ML estimates for possibly hypothetical materials:

Formula & Space group & Theory & Remark & Result \\
\hline
melt-quenched amorphous germanium silicon calcium hafnium oxide (Si/(Ge+Si+Ca+Hf) = 0.4, Ca/(Ge+Si+Ca+Hf) = 0.12, Hf/(Ge+Si+Ca+Hf) = 0.08) & - & ML-r2SCAN+rVV10 & a learned potential made the glass & formation energy -2.55 eV per atom \\
Sr$_{3}$Zn$_{2}$O$_{5}$ & Cmcm & ML-DFT (r2SCAN) & without LO-TO splitting & highest phonon wavenumber at q = 0 (without LO–TO splitting) 587 1/cm \\
Ta$_{5}$VRu$_{6}$(010) surface & Immm & ML-RPBE & - & RPBE-calculated adsorption energy E$_{ads}$ for CH$_{3}$ 0.13 eV \\
Mn$_{13}$S$_{24}$ & P-1 & ML-DFT (r2SCAN) & - & modulus of rigidity 25.8 GPa \\